According to ML-r2SCAN, maleevite (BaSi2B2O8) has an electronic permittivity by r2SCAN of 2.76.

According to ML-r2SCAN, PbAl2S3 [No. 164] has a shear modulus of 15.2 GPa.

At the ML-HSE06 level, Cs2KYF6 [No. 2] shows a predicted band gap of 8.57 eV.

At the ML-r2SCAN level, Ba2OF2(01-11) [No. 164] shows a surface energy of 0.33 J/m2.

According to an ML model of a learned potential, (SiO2)0.925(Ta2O5)0.038(Y2O3)0.038 glass has a density of 2.70 g/cm³.

At the ML-r2SCAN+rVV10 level, Cs3AuGe2Te2S4 [C2/c] shows a bulk modulus of 14.4 GPa.

At the ML-r2SCAN level, LaGeTaO6(100) [No. 60] shows an ionization potential of 6.75 eV.

According to ML-r2SCAN+rVV10, (SiO2)0.46(HfO2)0.37(ZrO2)0.17 glass (remark: a learned potential made the glass) has a formation energy of -3.32 eV/atom.

According to ML-r2SCAN+rVV10 with HSE06 band edges, SiO2(110) (rutile type) covered by CuPd(110) has an electron barrier of 3.72 eV.

According to ML-r2SCAN, Bi3CuO7(112) [No. 63] has a surface energy of 0.46 J/m2.

According to ML-r2SCAN+rVV10 with HSE06 band edges, lithium metasilicate-structured Li2SiO3(100) covered by Ru(0001) has an electron barrier of 3.27 eV.

According to ML-HSE06, the (11-1) surface of TlSbO4 [C2/c] (from the bulk band edges) has an ionization potential of 8.29 eV.

At the ML-r2SCAN level, amorphous Pb33S46Se21 (remark: a learned potential made the glass) shows a static dielectric constant of 21.9.

According to ML-HSE06, (La2O3)0.351(SiO2)0.541(MgO)0.108 glass (remark: a learned potential made the glass) has a predicted gap with tail states of 5.58 eV.

According to ML-r2SCAN with HSE06's shift, (SiO2)0.649(MgO)0.206(SrO)0.113(Na2O)0.031 glass (remark: a learned potential made the glass; this method failed a lab check) has a predicted Tauc gap of 6.26 eV.

At the ML-r2SCAN+U level, ZnCr2(SeO3)4 [Pc] shows a formation energy of -1.38 eV/atom.

According to ML-r2SCAN, SrNi2H6 [No. 51] has a predicted band gap of 0.00 eV.

At the ML-r2SCAN+rVV10 with HSE06 band edges level, single-layer GaS in contact with Ir(111) (remark: this method failed a lab check) shows an electron barrier of 0.92 eV.

At the ML-DD-RSH-CAM level, H in an interstitial position in BiInSe3 [No. 160] (remark: further charges may be stable) shows a transition level above valence band (+1/0) of 1.23 eV.

At the ML-r2SCAN level, LaZn3N3 [No. 194] shows a formation energy of -0.48 eV/atom.

At the ML-r2SCAN, quasi-harmonic to first order level, MgSrF4 [No. 141] shows a mean linear thermal expansion at 300 K by r2SCAN of 16.3 10⁻⁶/K.

At the ML-r2SCAN level, La2TcNi3 [No. 160] shows a plasma frequency of 2.69 eV.

At the ML-PBEsol level, Cr2TiTe4 [No. 12] shows a resistivity at 300 K of 99 μΩ cm.

According to ML-r2SCAN with HSE06 band edges, H in an interstitial position in ordered AlSb0.125As0.875 [No. 216] (in the growth that favours it most) (remark: further charges may be stable) has a formation energy with Fermi level in mid gap of 1.81 eV.

According to ML-r2SCAN+D3, Ge2As11Se9S78 glass (remark: a learned potential made the glass) has a predicted gap without tail states of 2.24 eV.

At the ML-r2SCAN+rVV10 level, a neutral S vacancy in BiPa2S6 [No. 2] (S-rich) shows a formation energy of 2.10 eV.

According to ML-r2SCAN+rVV10 with HSE06 band edges, Mg(10-10) on a Mg2Sn(110) substrate (remark: this method failed a lab check) has an electron barrier of 0.03 eV.

According to ML-r2SCAN+rVV10, amorphous Ta66P34 oxide (remark: a learned potential made the glass) has a formation energy of -2.80 eV/atom.

At the ML-r2SCAN level, the crystalline NbTaC2/amorphous HfO2 interface (remark: a learned potential made the glass) shows a unrelaxed work of separation of 1.80 J/m².

According to ML-r2SCAN on a learned potential's paths, Cu migration by the vacancy mechanism in Al10Zn5Cu6Ag12 [C2] (path: the easiest) has a migration barrier of 1.16 eV.

According to ML-r2SCAN, a neutral Se vacancy in Li2InBiMo12Se16 [No. 1] (Se-rich) has a formation energy of 2.58 eV.

At the ML-r2SCAN+rVV10 with HSE06 band edges level, monolayer ZrNCl on CoSi2(110) (remark: this method failed a lab check) shows an electron barrier of 0.34 eV.